Surrogate-model predictions

## beta-gallium sesquioxide, Be_Ga-C_Ga pair
ML-HSE06 hybrid DFT results
E_bind (Fermi level at the host's own trapped hole's level, isolated defects minus complex): 0.49 eV

## wurtzite gallium mononitride, La_Ga-Y_Ga pair
surrogate HSE06 hybrid DFT results
E_bind (Fermi level at the conduction band minimum, isolated defects minus complex): -0.05 eV

## corundum (aluminum(III) oxide), Si_Al-Ta_Al pair
ML-predicted HSE06 hybrid DFT results
remark: shallow levels aren't counted
trap level E_t − E_v (+/0): 6.14 eV

## diamond-cubic germanium (Fd-3m, no. 227), diffusion of the Ti_Ge-V_Ge complex, +1 charge state
estimated r2SCAN meta-GGA results
migration barrier: 1.24 eV

## bixbyite scandium sesquioxide (Ia-3, no. 206), Fe diffusing interstitially, +3 charge state
ML-estimated r2SCAN meta-GGA results
migration barrier: 1.46 eV

## ZnSe (F-43m), C migration by the interstitial mechanism, zinc-blende, charge 0
ML-r2SCAN meta-GGA results
migration barrier: 1.01 eV

## anatase TiO2 (I41/amd), W on Ti's site next to interstitial H
surrogate HSE06 hybrid DFT results
remark: shallow levels aren't counted
trap depth E_c − E_t (2+/+): 0.23 eV

## cubic boron nitride, Ag_B-Ga_B pair
surrogate HSE06 hybrid DFT results
E_bind (neutral pair from neutral constituents, isolated defects minus complex): 0.32 eV

## In2O3 (Ia-3), Fe migration by the interstitial mechanism, bixbyite, charge 0
ML-predicted HSE06 hybrid DFT results
migration barrier: 0.8 eV

## 2H-tungsten(IV) sulfide, Nb_W-Ta_W pair
ML-HSE06 hybrid DFT results
E_bind (neutral pair from neutral constituents, isolated defects minus complex): -0.29 eV

## HfSiO4 (I41/amd), Mn migration by the interstitial mechanism, zircon-type, charge +2
ML-predicted HSE06 hybrid DFT results
migration barrier: 0.44 eV

## diamond-cubic elemental silicon (Fd-3m, no. 227), Sb diffusing interstitially, +3 charge state
surrogate r2SCAN meta-GGA results
migration barrier: 1.59 eV